## amorphous Ge0.8Al0.2O1.9/4H-SiC interface
ML-r2SCAN with hybrid band edges results
remark: a learned potential made the glass; this method failed a lab check
conduction band offset of the insulator with respect to the semiconductor: 0.1 eV

## amorphous Si0.6Mg0.4O1.6/GaN interface
ML-r2SCAN with hybrid band edges results
remark: a learned potential made the glass; this method failed a lab check
conduction band offset of the insulator with respect to the semiconductor: 3.3 eV

## amorphous Zr0.7Hf0.3O1.22N0.52 on SiGe
ML-r2SCAN with hybrid band edges results
remark: a learned potential made the glass; this method failed a lab check
conduction band offset of the insulator with respect to the semiconductor: 1.0 eV

## amorphous Hf2P2O9/1L-MoS2 interface
ML-r2SCAN with hybrid band edges results
remark: a learned potential made the glass; this method failed a lab check
conduction band offset of the insulator with respect to the semiconductor: 2.6 eV

## amorphous Hf0.9Si0.1S2 on GaN
ML-r2SCAN with hybrid band edges results
remark: a learned potential made the glass; this method failed a lab check
conduction band offset of the insulator with respect to the semiconductor: 1.1 eV

## amorphous Ta0.7Ga0.3O2.2/GaN interface
ML-r2SCAN with hybrid band edges results
remark: a learned potential made the glass; this method failed a lab check
conduction band offset of the insulator with respect to the semiconductor: 1.5 eV

## amorphous La2O3/3C-SiC interface
ML-r2SCAN with hybrid band edges results
remark: a learned potential made the glass; this method failed a lab check
conduction band offset of the insulator with respect to the semiconductor: 2.8 eV

## amorphous Al0.6Zr0.4O1.7/InAs interface
ML-r2SCAN with hybrid band edges results
remark: a learned potential made the glass; this method failed a lab check
conduction band offset of the insulator with respect to the semiconductor: 3.4 eV